1. (001) ScHf3Ni2 surface (Pmc21): ML-RPBE E_ad of O using RPBE -3.07 eV